Machine-learning estimates for real and hypothetical materials (not simulated directly).

| formula | symmetry | system | method | remark | result |
|---|---|---|---|---|---|
| melt-quenched amorphous Si–Ta–Al–O–N (20.2 at.% Si, 12 at.% Ta, 2.1 at.% Al, 49.9 at.% O and 15.8 at.% N) | - | - | an ML model of a learned potential | - | density (d) 4.36 g/cm3 |
| barium praseodymium strontium oxide BaPr₂SrO₅ | Immm | (100)-oriented surface, from the bulk band edges | ML-r²SCAN+U | 4f levels left out | E_vac − E_VBM 3.82 eV |
| melt-quenched amorphous SiAsTe (atomic ratio Si:As:Te = 27:36:37) | - | - | ML-DFT (r2SCAN) | a learned potential made the glass | static dielectric constant ε_0 13.3 |
| Ba2Ag2SnO2Se2 | I4/mmm | - | ML-DFT (r2SCAN) | - | hole effective mass 0.53 m0 |
| a-Sr₀.₆La₀.₄O₁.₂ on a 4H-SiC substrate | - | - | ML-r²SCAN with hybrid band edges | a learned potential made the glass; this method failed a lab check | conduction-band offset ΔE_c (Sr₀.₆La₀.₄O₁.₂ relative to 4H-SiC) -0.47 eV |
| In0.1875Al0.75Ga0.0625As0.375P0.625/In0.1875Al0.8125As0.625Sb0.375 on In0.25Al0.75As(001) | - | - | ML-HSE06+SOC | this method failed a lab check | VBM of In₀.₁₈₇₅Al₀.₇₅Ga₀.₀₆₂₅As₀.₃₇₅P₀.₆₂₅ relative to In₀.₁₈₇₅Al₀.₈₁₂₅As₀.₆₂₅Sb₀.₃₇₅ -0.72 eV |
| LaGe₂Al₂ | I4/mmm | - | ML-DFT (r2SCAN) | - | ρ(300 K) 26.6 micro-ohm cm |
| lead chromium tantalum oxide Pb₂CrTaO₆ | Fm3̄m | - | ML-DD-r²SCANH with spin-orbit coupling | - | predicted electronic band gap 3.28 eV |
| Rb2Co7H10O19F18 | C2 | - | ML-r²SCAN+rVV10 | - | electron band mass 22.5 m0 |
| Cmcm YGe(001) on Pnma SrZnO2(101) | - | - | ML-r²SCAN+rVV10 | this method failed a lab check | work of separation per unit area 1.39 J/m^2 |
| lithium palladium gallium oxide Li₃PdGa₃O₈ | R3̄m | - | ML-hybrid DFT (HSE06) | - | predicted electronic band gap 3.78 eV |
| scandium gallium iridium sulfide ScGaIr₂S₆ | P2₁/m | gallium-on-iridium antisite (Ga_Ir), under the most favorable growth conditions for the defect | ML-r²SCAN with HSE06 band edges | further charges may be stable | formation energy (E_F = E_g/2) 0.52 eV |
| zirconium cobalt carbide Zr₂CoC₆ | Pbam | - | ML-DFT (r2SCAN) | - | formation energy per atom -0.21 eV atom⁻¹ |
| Na2Li4Cu3O6 | P4/n | - | ML-r²SCAN+U | without LO-TO splitting | maximum zone-center phonon frequency (no LO-TO splitting) 655 1/cm |
| strontium magnesium arsenide SrMg₅As₄ | P3̄m1 | (0001)-oriented surface, from the bulk band edges | ML-hybrid DFT (HSE06) | - | E_vac − E_VBM 4.04 eV |
| CdS(100) [F4̄3m]/K₃AuO(100) [Pm3̄m] | - | - | ML-r²SCAN+rVV10 with HSE06 band edges | - | VBM of CdS relative to K₃AuO -1.51 eV |